Rough figures, taken from calculations and perturbed at random.

Evaluating the lowest energy found relative to the nearest pair (charge 0, 2.52 Å apart) for Be on C's site next to O on C's site in C (Fd-3m) with approximate r²SCAN gives about 3.34 eV.
Approximate r²SCAN lowest energy found relative to the nearest pair (charge 0, 3.96 Å apart) for a Ga-for-Zr substitution paired with a F-for-O substitution in monoclinic ZrO₂ (#14): about 0.53 eV.
This section concerns a vacant S site paired with a C-for-S substitution in 2H-MoS₂, whose lowest energy found relative to the nearest pair (charge -2, 4.44 Å apart) in approximate r²SCAN is about 0.73 eV.
If approximate r²SCAN is used for a Li-for-Al substitution paired with a Ge-for-Al substitution in AlN, the resulting lowest energy found relative to the nearest pair (charge -1, 4.37 Å apart) is 0.4 eV.
Property: lowest energy found relative to the nearest pair (charge +1, 3.83 Å apart); system: C on O's site next to Mo on In's site in bixbyite In2O3 (Ia-3) (remark: a level of C_O–Mo_In may be missing); approximate r²SCAN value: about 1.94 eV.
We report the approximate r²SCAN lowest energy found relative to the nearest pair (charge -1, 4.9 Å apart) for a N-for-P substitution paired with a Cd-for-In substitution in InP as 0.09 eV.
This section concerns a substitutional Sn atom paired with a substitutional Sn atom in Si, whose lowest energy found relative to the nearest pair (charge 0, 3.85 Å apart) in approximate r²SCAN is about 0.1 eV.
